Cu₂NiAl (space group Pmmn) | ML-r2SCAN | log moment slope with log volume: 4.90
NbCrP (space group Pnma) | ML-r2SCAN | log moment slope with log volume: 2.71